Estimated by a model fitted to DFT

ScPd3(100) (Pm-3m) on an AuZn(111) (Pm-3m) substrate | ML-estimated r²SCAN+rVV10 | work of interfacial separation: 3 J m⁻²
ScAl3N4(010) (Cm) [wurtzite (11-20)] on a MgBr2(0001) (P-3m1) substrate | ML-estimated r²SCAN+rVV10 | work of interfacial separation: 0.3 J m⁻²
Fd-3m TiW(111) [bcc (111)] on P6/mmm ThIr5(11-21) | ML-estimated r²SCAN+rVV10 | work of interfacial separation: 5.2 J m⁻²
Pm-3m SrMg(100) on P6/mmm NbAu2(10-11) | ML-estimated r²SCAN+rVV10 | work of interfacial separation: 2.7 J m⁻²
P63/mmc TaS2(0001) on Fd-3m PrMg2(110) | ML-estimated r²SCAN+rVV10 | work of interfacial separation: 2.5 J m⁻²
Tl(0001)/HfO2(100) (polar orthorhombic hafnia type) | ML-estimated r²SCAN+rVV10 (remark: this method failed a lab check: a work of adhesion's change between two substrates) | work of separation (WoS): 0.5 J m⁻²
Ta2C(01-11) (P-3m1) on a CsAu(110) (Pm-3m) substrate | ML-estimated r²SCAN+rVV10 (remark: this method failed a lab check: work of separation) | work of interfacial separation: 1.3 J m⁻²
ScAs(100) (Fm-3m) on a BeO2H2(011) (P2_12_12_1) substrate | ML-estimated r²SCAN+rVV10 (remark: this method failed a lab check: work of separation) | work of interfacial separation: 0.6 J m⁻²
R-3m BaTiF6(01-12) on R-3m RbYS2(11-20) | ML-estimated r²SCAN+rVV10 | work of interfacial separation: 0.6 J m⁻²